Learned estimates of DFT results for real and hypothetical materials (not first-principles results):

1. intermetallic Ca3AgNi3 (Imm2, no. 44): ML-r²SCAN reflectance (650 nm) 53.4 %
2. Y2Sc16Al11Ir19Au10 (Pn-3m): ML-r²SCAN largest atomic moment 0.138 μB
3. As3HMnO10Rb (C2, no. 5): ML-r2SCAN+U shifted to the HSE06 gap birefringence at long wavelengths 0.084
4. Cu42GaIn6Rh7Zn8 (P3m1, no. 156): ML-r²SCAN spin polarisation of current 15 %
5. P42/mnm TaO2(100) on P2/c NiWO4(120): ML-r2SCAN+rVV10 with HSE06 band edges (remark: this method failed a lab check) hole barrier 3.34 eV
6. CaGa2O7P2 (R32, no. 155): ML-r²SCAN largest thickness coupling k2 0.12 %
7. Rb2PdSe2 (Immm), at 300 K: ML-r2SCAN+rVV10 median free path (heat carriers) 16.6 nm
8. C12H12FeN6 (P21/c): ML-r2SCAN+rVV10 shifted to the HSE06 gap estimated onset above band gap 0.056 eV